Machine-learning estimates for possibly hypothetical materials

When the IrO2/ZnO(0001) interface is calculated with ML-r²SCAN, the interface energy is 1.17 J/m².

We ran ML-r²SCAN on amorphous Ge86Al8Ti6 oxynitride with 12% N (remark: a learned potential made the glass) and found that its ΔE_form is -2.02 eV per atom.